A fitted model's guesses for real and hypothetical materials:

When K replacing Ba in Al4BaO7 (Pnma) is calculated with ML-r2SCAN with HSE06 band edges (remark: further charges may be stable), the transition level above valence band (0/-1) is 1.6 eV.

When C replacing O in Li2PtI6O18 (P3) is calculated with ML-HSE (remark: further charges may be stable), the transition level above valence band (0/-1) is 2.9 eV.

When Zn on F's site in Rb2ZnF4 (I4/mmm) is calculated with ML-r2SCAN with HSE06 band edges (remark: further charges may be stable), the transition level above valence band (0/-1) is 5.2 eV.

When Cr on Zr's site in ZrO2 (P21/c) is calculated with ML-r2SCAN with HSE06 band edges (remark: further charges may be stable), the transition level above valence band (0/-1) is 2.0 eV.

We ran ML-r2SCAN with HSE06 band edges on a Li-site vacancy in Li8N2Te (I41md) (remark: further charges may be stable) and found that its transition level above valence band (0/-1) is 0.6 eV.

We ran ML-HSE on a Sb-site vacancy in BiSb3S6 (R3m) (remark: further charges may be stable) and found that its transition level above valence band (0/-1) is 0.1 eV.

When Pd replacing Mg in magnesium metasilicate (C2/c) is calculated with ML-r2SCAN with HSE06 band edges (remark: further charges may be stable), the transition level above valence band (0/-1) is 5.3 eV.

We ran ML-DD-RSH-CAM on Cs vacancy in CsWO2F3 (Imma) (remark: further charges may be stable) and found that its transition level above valence band (0/-1) is 3.1 eV.

When Sn replacing Sb in half-Heusler PtDySb is calculated with ML-HSE (remark: further charges may be stable; 4f levels left out), the transition level above valence band (0/-1) is 0.0 eV.

We ran ML-HSE on C replacing Mn in GaCoMnTa (F-43m) (remark: further charges may be stable) and found that its transition level above valence band (0/-1) is 0.7 eV.

When Sn vacancy in MnSn3S6 (P21/m) is calculated with ML-r2SCAN with HSE06 band edges (remark: further charges may be stable), the transition level above valence band (0/-1) is 0.3 eV.

We ran ML-HSE on N replacing O in Y3LuO6 (C2) (remark: further charges may be stable) and found that its transition level above valence band (0/-1) is 2.4 eV.